Estimates, from a fitted model

We take the ML-estimated lattice thermal conductivity of HfMnSi2 to be 5.6 W/m·K.

We take the ML-estimated Debye temperature of BaSi3Ni to be 408 K.

We take the ML-estimated bulk modulus B of ZrC0.8O0.2 to be 221 GPa.

We take the ML-estimated lattice constant a of Nd4Si2S3O7 [I41/amd] to be 9.80 Å.

We take the ML-estimated band-gap energy of Rb3Nb9(TeO8)4 to be 3.46 electron-volts.

We take the ML-estimated band-gap energy of LaNa3Sb2 to be 0.24 electron-volts.

We take the ML-estimated highest phonon frequency of Ce5Mg2Mn to be 220 cm⁻¹.

We take the ML-estimated band-gap energy of Gd(AgO)3 to be 1.22 electron-volts.

We take the ML-estimated total thermal conductivity of Tl2CoSe2O14H12 to be 0.66 W/(m K).

We take the ML-estimated volume per atom of YRhO3 to be 11.4 Å³.

We take the ML-estimated volume per atom of Gd2GeIr2C to be 17.9 Å³.

We take the ML-estimated band-gap energy of Sm2Ta3AlO12 to be 4.38 electron-volts.

We take the ML-estimated high-frequency dielectric constant of Mg0.98Ni0.02O (space group Fm-3m) to be 2.95.

We take the ML-estimated rigidity modulus of ordered Sn0.25Ge0.75Se to be 17.6 GPa.

We take the ML-estimated stiffness coefficient C12 of EuMn2B2In to be 36 gigapascals.

We take the ML-estimated nanoindentation hardness of Si3Pt2Ni3 to be 6.8 GPa.